Estimates, from a fitted model

Columns: ML-estimated bulk modulus [GPa]; ML-estimated enthalpy of formation [eV/atom]; ML-estimated characteristic Debye temperature [kelvins]; ML-estimated volume per atom V₀ [Å³]
intermetallic PdRh2 | 240 0.02 420 14.09
NaGa(SO4)2 | 43 -1.84 430 11.87
K2Mg(SiO3)2 | 72 -2.96 530 13.57
europium cobalt nickel arsenide EuCo1.86Ni0.14As2 | 52 -0.70 260 17.28
Ba2CaO8P2 | 80 -3.27 410 13.90
titanium zirconium sulfide Ti0.5Zr0.5S2 | 42 -1.59 300 20.8
orthorhombic potassium praseodymium molybdenum oxide KPrMo2O8 (Pbcn, no. 60) | 55 -2.53 300 15.26
tetragonal intermetallic V0.9118Yb0.0582Bi2 (I4/mcm, no. 140) | 57 -0.07 160 24.6
Na2O4Pt | 69 -1.16 340 12.35
intermetallic Li9DyAl4Pt4 | 80 -0.67 290 14.74
intermetallic SrTi2 | 39 0.09 230 26.9
nickel cobalt chromium oxide Ni0.7Co0.3Cr2O4 | 190 -2.09 530 10.17
erbium mercury sulfide Er2HgS4 | 75 -1.73 210 24.3
intermetallic Ca6DyTa2In3 | 43 -0.26 220 28.9
hexagonal intermetallic GdGaNi2Ru2 (P6/mmm, no. 191) | 150 -0.36 310 15.35
Zn3Hg2TeSeS3 | 62 -0.59 210 23.9
rubidium calcium manganese chloride Rb2CaMnCl8 | 16 -1.90 170 28.0
Fe0.98Mn0.02O2H2 | 49 -1.21 440 8.23
NH4Sb4O6Cl | 30 -1.06 240 14.15
Mg0.95Mn0.05O2H2 | 42 -1.89 570 8.17
monoclinic Li5BrO5 (P21/c, no. 14) | 53 -1.55 510 10.60
erbium iridium sulfide Er2Ir2S7 | 110 -1.30 280 18.59
lanthanum silver silicide LaAgSi3 | 90 -0.45 380 19.47
AgBSe2 | 69 -0.17 210 19.10